Within ML-r2SCAN+rVV10 with HSE06 band edges, antimonene monolayer in contact with CoSi2(110) (remark: this method failed a lab check) is found to have an electron barrier of 0.84 eV.